Surrogate-model predictions for materials that may not exist (not calculations)

ML-r2SCAN, quasi-harmonic to first order run on CuNd3GeS7 (Im-3m, #229) finished: mean linear thermal expansion at 300 K by r2SCAN = 12.8 10⁻⁶/K
ML-r2SCAN meta-GGA run on Ir3Si7 (Im-3m, #229) finished: mean linear thermal expansion at 300 K = 6.8 ppm/K
ML-r2SCAN+rVV10, quasi-harmonic to first order run on W3Na (P-3m1, #164) finished: mean linear thermal expansion at 300 K by r2SCAN = 12.3 10⁻⁶/K
ML-r2SCAN, quasi-harmonic to first order run on ZrBiCuSe4 (I-4, #82) finished: mean linear thermal expansion at 300 K by r2SCAN = 11.6 10⁻⁶/K